Surrogate-model predictions

When S substituting for O next to Zn substituting for Si (S_O–Zn_Si) in α-quartz SiO2 (No. 154) is calculated with estimated HSE (remark: shallow levels aren't counted), the transition level below conduction band (+1/0) is 5.52 eV. We ran ML-HSE on Sc substituting for C next to an O interstitial (Sc_C–O_i) in 4H-SiC (remark: shallow levels aren't counted) and found that its transition level below conduction band (0/-1) is 1.06 eV. We ran ML-HSE on Sb on Si's site next to vanadium (V, which isn't a vacancy) on Si's site in diamond cubic Si (Fd-3m) (remark: shallow levels aren't counted) and found that its transition level below conduction band (+2/+1) is 1.02 eV. When C substituting for O next to Se substituting for O (C_O–Se_O) in ferroelectric orthorhombic HfO2 is calculated with ML-predicted HSE (remark: shallow levels aren't counted), the transition level below conduction band (-2/-4) is 0.05 eV.